Estimated by a model fitted to DFT

rock-salt ThSe(100)/L12 ThRh3(110) stack; ML-estimated r2SCAN+rVV10; ideal work of separation: 3.5 J m-2
Fm-3m HfB12(110) on Fm-3m CoSi2(110); ML-estimated r2SCAN+rVV10; ideal work of separation: 4.2 J m-2
trigonal Sc2C(01-11)/orthorhombic BaPd(010) stack; ML-estimated r2SCAN+rVV10; ideal work of separation: 1.1 J m-2
I4/mmm TaNi2(110) on P-3m1 Sm2O2Se(01-11); ML-estimated r2SCAN+rVV10 (remark: this method failed a lab check: work of separation); ideal work of separation: 1.9 J m-2
P21/m TaSe3(001) on P-4m2 AlInAs2(112) [zincblende (110)]; ML-estimated r2SCAN+rVV10 (remark: this method failed a lab check: work of separation); ideal work of separation: 0.4 J m-2
orthorhombic Pd3S(001)/hexagonal WC(11-20) stack; ML-estimated r2SCAN+rVV10; ideal work of separation: 3.4 J m-2
AgMg(110) on top of HfGeO4(112); ML-estimated r2SCAN+rVV10 (remark: this method failed a lab check: a work of adhesion's change between two substrates); ideal work of separation: 1.9 J m-2
P63/mcm Y5Ge3(10-10) on Cmcm SnSe(010); ML-estimated r2SCAN+rVV10 (remark: this method failed a lab check: work of separation); ideal work of separation: 1.8 J m-2
hexagonal Nb2AlC(0001)/rhombohedral BiAlO3(11-20) stack; ML-estimated r2SCAN+rVV10 (remark: this method failed a lab check: work of separation); ideal work of separation: 4 J m-2
I4/mmm Pt2Si(112) on P63/mmc LiO(10-10); ML-estimated r2SCAN+rVV10 (remark: this method failed a lab check: work of separation); ideal work of separation: 0.7 J m-2
orthorhombic Zn2SnO4(100) [spinel (110)]/hexagonal SrAs(10-10) stack; ML-estimated r2SCAN+rVV10; ideal work of separation: 2.5 J m-2
TaN(11-20) (P-6m2)/cubic CoSi2(111) stack; ML-estimated r2SCAN+rVV10; ideal work of separation: 3.1 J m-2
R-3m Bi(0001) on Fd-3m Ge(100); ML-estimated r2SCAN+rVV10 (remark: this method failed a lab check: work of separation); ideal work of separation: 0.7 J m-2
hexagonal MgTe(10-10)/trigonal AgScSe2(10-12) stack; ML-estimated r2SCAN+rVV10; ideal work of separation: 0.6 J m-2
tetragonal TaO2(100)/aragonite-type NdBO3(101) stack; ML-estimated r2SCAN+rVV10 (remark: this method failed a lab check: work of separation); ideal work of separation: 1.1 J m-2
Im-3m Ir3Ge7(110) on I-42d ZnSnAs2(110); ML-estimated r2SCAN+rVV10 (remark: this method failed a lab check: work of separation); ideal work of separation: 1.8 J m-2
orthorhombic Nb2C(100)/orthorhombic BaBr2(101) stack; ML-estimated r2SCAN+rVV10 (remark: this method failed a lab check: work of separation); ideal work of separation: 1.2 J m-2
TaN(11-20) (P-6m2)/rhombohedral MgCN2(01-12) stack; ML-estimated r2SCAN+rVV10 (remark: this method failed a lab check: work of separation); ideal work of separation: 1.5 J m-2
Pm-3m YPd3(110) on I4/mcm KN3(100); ML-estimated r2SCAN+rVV10 (remark: this method failed a lab check: work of separation); ideal work of separation: 1 J m-2
hexagonal NbN(10-11)/tetragonal MgH2(110) stack; ML-estimated r2SCAN+rVV10 (remark: this method failed a lab check: work of separation); ideal work of separation: 2.2 J m-2
SiO2(001) (I-42d)/cubic HfO2(110) stack; ML-estimated r2SCAN+rVV10; ideal work of separation: 2.9 J m-2
orthorhombic PdGe(011)/fcc Pd(100) stack; ML-estimated r2SCAN+rVV10; ideal work of separation: 3.4 J m-2
Pnma PtGe(001) on Pm-3m SrZrO3(100); ML-estimated r2SCAN+rVV10 (remark: this method failed a lab check: work of separation); ideal work of separation: 1.2 J m-2
Fm-3m LaSb(100) on I4/mmm Ba2ZrO4(001); ML-estimated r2SCAN+rVV10 (remark: this method failed a lab check: work of separation); ideal work of separation: 0.6 J m-2
orthorhombic Ir2Si(001)/CrB-type NiB(110) stack; ML-estimated r2SCAN+rVV10; ideal work of separation: 3.9 J m-2
P-6m2 ZrTe(10-10) on Pm-3m LaPb3(110); ML-estimated r2SCAN+rVV10; ideal work of separation: 0.9 J m-2
hexagonal Zr5Al3C(10-10)/cubic CdTe(110) stack; ML-estimated r2SCAN+rVV10 (remark: this method failed a lab check: work of separation); ideal work of separation: 1.5 J m-2
Cmcm YSi(111) on Fm-3m K2Te(110); ML-estimated r2SCAN+rVV10 (remark: this method failed a lab check: work of separation); ideal work of separation: 0.6 J m-2
monoclinic TaSe3(10-1)/tetragonal YB4(100) stack; ML-estimated r2SCAN+rVV10; ideal work of separation: 1.3 J m-2
Im-3m Fe(110) on Pnma SrNbO3(100); ML-estimated r2SCAN+rVV10; ideal work of separation: 2.9 J m-2
hexagonal MnBi(10-10)/C15 YRh2(110) stack; ML-estimated r2SCAN+rVV10; ideal work of separation: 2.5 J m-2
tetragonal TiAl3(101)/tetragonal Cu2ZnSiTe4(103) stack; ML-estimated r2SCAN+rVV10 (remark: this method failed a lab check: work of separation); ideal work of separation: 2 J m-2